formula	method	remark	density (d) [g/cm³]
amorphous Ti84Al16 oxide	ML-r2SCAN+rVV10	a learned potential made the glass	3.8
arsenic-antimony-tellurium glass (24 at.% As, 28 at.% Sb and 48 at.% Te)	ML-r2SCAN+rVV10	a learned potential made the glass	5.7
iron-nickel-boron glass (45 at.% Fe, 20 at.% Ni and 35 at.% B)	ML-DFT-r2SCAN	a learned potential made the glass	7.3
Hf15.8Y14.7Ta4.6O65 glass	ML-r2SCAN+rVV10	a learned potential made the glass	7.6
Si14W10.7Ge5.1O70.2 glass	ML-r2SCAN+rVV10	a learned potential made the glass	3.8
amorphous As63S28Sn9	ML-r2SCAN+rVV10	a learned potential made the glass	4.3
Y20.7P16.8Si1.6O30.5N30.5 glass	ML-r2SCAN+rVV10	a learned potential made the glass	4.3
WTe glass	ML-r2SCAN+rVV10	a learned potential made the glass	9.0
amorphous Si50Mo50 oxide	ML-r2SCAN+rVV10	a learned potential made the glass	3.5
silver-tellurium-sulfur glass (11 at.% Ag, 81 at.% Te and 8 at.% S)	ML-r2SCAN+rVV10	a learned potential made the glass	6.0
amorphous Ge25Te24S51	ML-r2SCAN+rVV10	a learned potential made the glass	3.6
amorphous Si80Al8Y7B5 oxide	ML-r2SCAN+rVV10	a learned potential made the glass	2.4
silicon-antimony-phosphorus-tellurium glass (8 at.% Si, 41 at.% Sb, 12 at.% P and 39 at.% Te)	ML-r2SCAN+rVV10	a learned potential made the glass	5.4
silicon-tellurium-sulfur glass (9 at.% Si, 41 at.% Te and 50 at.% S)	ML-r2SCAN+rVV10	a learned potential made the glass	3.8
iron-barium-boron glass (51 at.% Fe, 17 at.% Ba and 32 at.% B)	ML-DFT-r2SCAN	a learned potential made the glass	5.7
cobalt-iron-aluminum-boron glass (25 at.% Co, 23 at.% Fe, 13 at.% Al and 39 at.% B)	ML-DFT-r2SCAN	a learned potential made the glass	6.4
silicon-phosphorus-selenium glass (42 at.% Si, 24 at.% P and 34 at.% Se)	ML-r2SCAN+rVV10	a learned potential made the glass	3.1
Si19.4B9.9Li5Al3.8O61.9 glass	ML-r2SCAN+rVV10	a learned potential made the glass	2.2
amorphous Si45Mg28Al20Ba7 oxide	ML-r2SCAN+rVV10	a learned potential made the glass	2.9
germanium-antimony-selenium glass (44 at.% Ge, 16 at.% Sb and 40 at.% Se)	ML-r2SCAN+rVV10	a learned potential made the glass	5.1
nickel-cobalt-zirconium-silicon glass (42 at.% Ni, 42 at.% Co, 6 at.% Zr and 10 at.% Si)	ML-DFT-r2SCAN	a learned potential made the glass	8.3
Si34.3B4.7O31.7N29.3 glass	ML-r2SCAN+rVV10	a learned potential made the glass	2.6
Ca4P glass	ML-DFT-r2SCAN	a learned potential made the glass	2.0
germanium-tellurium-selenium glass (12 at.% Ge, 36 at.% Te and 52 at.% Se)	ML-r2SCAN+rVV10	a learned potential made the glass	4.9
Zr23.4Si13.8O39.6N23.2 glass	ML-r2SCAN+rVV10	a learned potential made the glass	4.6
B27.1W8.1O64.9 glass	ML-r2SCAN+rVV10	a learned potential made the glass	3.3
tantalum-gallium-nickel-boron glass (60 at.% Ta, 19 at.% Ga, 10 at.% Ni and 11 at.% B)	ML-DFT-r2SCAN	a learned potential made the glass	13.8
melt-quenched amorphous silicon potassium zirconium oxide (K/(Si+K+Zr) = 0.19, Zr/(Si+K+Zr) = 0.18)	ML-r2SCAN+rVV10	a learned potential made the glass	2.7
nickel-molybdenum-zirconium glass (68 at.% Ni, 20 at.% Mo and 12 at.% Zr)	ML-DFT-r2SCAN	a learned potential made the glass	9.0
Hf18.1Zr11.8Al7O48.6N14.5 glass	ML-r2SCAN+rVV10	a learned potential made the glass	7.4
Zr21.8Hf8.6Ba3.1Sc1O65.5 glass	ML-r2SCAN+rVV10	a learned potential made the glass	6.4
amorphous Ta61Bi27Si12 oxide	ML-r2SCAN+rVV10	a learned potential made the glass	7.4